# ML estimates for materials that may not exist

- La(111)/N-terminated tungsten carbide-type TaN(10−12) interface: ML-r²SCAN+rVV10 (remark: this method failed a lab check) work of separation 3.04 J/m^2
- CuZn(110)/β-silicon nitride-type Si3N4(10−10) interface: ML-r²SCAN+rVV10 (remark: this method failed a lab check) work of separation 1.91 J/m^2